Properties predicted by machine learning for materials that may not exist

* Ba6SrZr(BO3)6 [R-3], La on Sr's site, in the growth that favours it most: ML-r2SCAN with HSE06 band edges (remark: further charges may be stable) defect formation enthalpy with the Fermi energy at midgap -0.93 eV
* Cu₂Ge₂Se₃ [I2₁3, no. 199], Se on the Ge site, at the defect's most favorable μ limit: ML-r2SCAN+rVV10 with HSE06 band edges (remark: further charges may be stable) defect formation enthalpy with the Fermi energy at midgap 1.34 eV
* C12H16ClN3O2S [P-1], O vacancy, in the growth that favours it most: ML-r2SCAN with HSE06 band edges (remark: further charges may be stable) defect formation enthalpy with the Fermi energy at midgap 0.43 eV
* GaSeS [P2₁/c, no. 14], Ni dopant on a Ga site, at the defect's most favorable μ limit: ML-r2SCAN with HSE06 band edges (remark: further charges may be stable) defect formation enthalpy with the Fermi energy at midgap 0.68 eV
* Y2Ge2O7 [Fd-3m], Zn on Y's site: an ML model of the study of a defect (r2SCAN, against HSE06's band edges, with one trapped carrier's self-interaction removed) (remark: further charges may be stable) defect formation energy at mid-gap under the most favorable growth conditions 0.38 eV
* V₂Zn₂Te₇ [C2/c, no. 15], Zr dopant on a vanadium site: an ML model of the study of a defect (r2SCAN, against HSE06's band edges, with one trapped carrier's self-interaction removed) (remark: further charges may be stable) defect formation energy at mid-gap under the most favorable growth conditions 0.96 eV
* KNa2YSi6O15 [Imma], I on O's site, in the growth that favours it most: ML-r2SCAN with HSE06 band edges (remark: further charges may be stable) defect formation enthalpy with the Fermi energy at midgap 1.93 eV
* Al₂MgSe₄ [R-3m, no. 166], Tm dopant on an Al site, at the defect's most favorable μ limit: ML-r2SCAN+rVV10 with HSE06 band edges (remark: further charges may be stable) defect formation enthalpy with the Fermi energy at midgap 0.42 eV